cubic Nb3Pt(100) deposited on tetragonal CuGaTe2(110)
functional: ML-r2SCAN+rVV10
remark: this method failed a lab check
interface separation energy: 2.41 J m⁻²

Si0.75Ta0.25O1.18N0.63 glass
functional: ML-HSE06 hybrid DFT
remark: a learned potential made the glass
estimated band gap including tail states: 3.29 eV

Te45Se34Ge21 glass
functional: an ML model of a learned potential
ρ_mass: 4.79 g/cm³

Li2Ga2TeSe3 [No. 5], N atom occupying a Te lattice site
functional: ML-HSE06 hybrid DFT
remark: further charges may be stable
ε(0/-) − E_v: 0.45 eV

Tl(0001) on TiAl-ended Ti3AlC(001) (antiperovskite structure)
functional: ML-r2SCAN+rVV10
remark: this method failed a lab check
work of interfacial separation per unit area: 1.49 J m⁻²

InxGa1−xP (x = 0.375)/AlxGa1−xAs (x = 0.1875) heterojunction (substrate: GaAs(001))
functional: ML-HSE06 + SOC
remark: this method failed a lab check
band offset CBM(Al0.1875Ga0.8125As) − CBM(In0.375Ga0.625P): -0.10 eV

Au2Ga/InP(110) interface
functional: ML-r2SCAN with HSE06 band edges
remark: this method failed a lab check
Φ_Bn: 0.49 eV

CaY2S4 [Pnma], (001) surface, from the bulk band edges
functional: ML-HSE06 hybrid DFT
IP: 6.47 eV

NaBaAsSe3 [P-3], (01-12) surface, from the bulk band edges
functional: ML-HSE06 hybrid DFT
IP: 5.29 eV

In0.875Ga0.125As/In0.3125Al0.1875Ga0.5As0.4375P0.5625 on GaAs(001)
functional: ML-HSE06 + SOC
remark: this method failed a lab check
band offset CBM(In0.3125Al0.1875Ga0.5As0.4375P0.5625) − CBM(In0.875Ga0.125As): 0.82 eV

BaMnO2Cl [Cmcm]
functional: ML-r2SCAN+U and HSE06
ε_inf: 3.28

YTiAs2 [No. 166]
functional: ML-r2SCAN meta-GGA
ω_p: 3.42 eV